ML estimates for real and hypothetical materials.

Calculations on La on S's site in LaVS3 (space group Pnma) with ML-r2SCAN with HSE06 band edges (remark: further charges may be stable) yield a (+/0) donor level above the valence band of 1.0 eV.
Calculations on SnZn2Rh4Mg (space group R-3m) with ML-r²SCAN yield a Drude plasma energy ħΩ_p of 5.5 eV.
Calculations on PrKSe4 (space group I4/mcm) with ML-r2SCAN+rVV10 yield an elastic shear modulus of 22 GPa.
Calculations on InP3N6 (space group P21/c) with ML-r²SCAN yield an electron effective mass of 0.9 m₀.
Calculations on monolayer SnO supported on 1T-TaSe2 with ML-r2SCAN+rVV10 yield a rigid work of separation of 0.2 J m⁻².
Calculations on amorphous Ta53Sr30La10Mg7 oxide with an ML model of a learned potential yield a density ρ of 6.1 g/cm^3.
With ML-r2SCAN+rVV10 with HSE06 band edges, we obtain for a C-for-Sb substitution in SnCdSbP (space group Cc) (remark: further charges may be stable) a (0/-) acceptor level above the valence band of 0.0 eV.
Calculations on a C-for-Mg substitution in majindeite (Mo3Mg2O8) (defect formation energy minimized over growth conditions) with ML-r2SCAN with HSE06 band edges (remark: further charges may be stable) yield a formation energy (EF = Eg/2) of 2.1 eV.
With ML-r2SCAN+rVV10 with HSE06 band edges, we obtain for MoSe2 (0001) (P63/mmc) covered by CuCl (110) (F-43m) a VBO (CuCl − MoSe2) of -0.3 eV.
With ML-r²SCAN, we obtain for V3Ge (space group P4/mmm) an average linear thermal expansion coefficient at 300 K of 9 10⁻⁶/K.
Calculations on CdHgMg2O4 (space group Pmn21) with ML-r2SCAN+rVV10 yield an elastic shear modulus of 27 GPa.
Calculations on I41md NbP(103) on P4/nmm Ba2OTe(001) with ML-r2SCAN+rVV10 with HSE06 band edges (remark: this method failed a lab check) yield an n-SBH of 1.3 eV.
With ML-r²SCAN, we obtain for the Ce–Hf antisite pair in GaHf4CeN5 (space group R-3m) (charge: 0) a site-exchange energy for two neighboring atoms of 0.3 eV.
Calculations on iron-zirconium-boron amorphous alloy (69 at.% Fe, 12 at.% Zr and 19 at.% B) with ML-r²SCAN (remark: a learned potential made the glass) yield a per-atom formation energy of 0.0 eV per atom.
With ML-r²SCAN, we obtain for SGe2 (space group P6222) a bulk modulus B0 of 45 GPa.
With ML-r2SCAN+U, we obtain for PtY6O12 (space group R-3) an electron effective mass of 10 m₀.
Calculations on monolayer α-In2Se3 (tetrahedral In down) supported on Pd (100) with ML-r2SCAN+rVV10 with HSE06 band edges (remark: this method failed a lab check) yield an n-SBH of 0.4 eV.
Calculations on the KNbO3/AgNbO3 interface, strained to YInO3 (001) with an ML model of a dielectric-dependent hybrid + SOC (remark: this method failed a lab check) yield a CBO (AgNbO3 − KNbO3) of 0.0 eV.
With ML-r2SCAN with HSE06 band edges, we obtain for a Se-for-N substitution in zinc blende AlN (defect formation energy minimized over growth conditions) (remark: further charges may be stable) a formation energy (EF = Eg/2) of 1.7 eV.
With ML-RPBE, we obtain for the (013) surface of Ga6Mn6Y (space group Immm) a RPBE adsorption energy of H of -0.6 eV.
Calculations on the (111) surface of AlTa3 (space group Pm-3n) with ML-GGA-PBEsol yield a workfunction of 4.0 eV.
With ML-r²SCAN, we obtain for the (113) surface of Pt6IrRh (space group P4/mmm) a workfunction of 5.5 eV.
Calculations on Ni2Ge3O8 (space group C2/m) (300 K) with ML-r²SCAN yield a phonon thermal conductivity of the isotopically pure crystal of 18 W m⁻¹ K⁻¹.
Calculations on GaCoY (space group C2/m) with ML-r²SCAN yield an estimated energy band gap of 0.0 eV.